# Properties predicted by machine learning for materials that may not exist

Calculations on amorphous Ge–As–S (12 at.% Ge, 6 at.% As and 82 at.% S) with ML-r2SCAN+D3 (remark: a learned potential made the glass) yield a predicted bandgap without tail states of 2.41 eV.
With ML-r2SCAN with HSE06 band edges, we obtain for vanadium incorporated on the Al sublattice in dialuminum trisulfide (space group R-3c) (at the chemical potential limit most favorable to the defect) (remark: further charges may be stable) an energy of defect formation with the Fermi level at the gap centre of 0.46 eV.
Calculations on Fe incorporated on the Si sublattice (Fe_Si) in Y₄Si₂O₇S₃ (space group I4₁/amd) (at the chemical potential limit most favorable to the defect) with ML-r2SCAN with HSE06 band edges (remark: further charges may be stable) yield an energy of defect formation with the Fermi level at the gap centre of 0.88 eV.
With ML-r2SCAN+rVV10, we obtain for a film of I4/mmm TiAl₃(001) on I-4 ZnIn₂Se₄(100) (remark: this method failed a lab check) a work of separation (WoS) of 1.70 J m-2.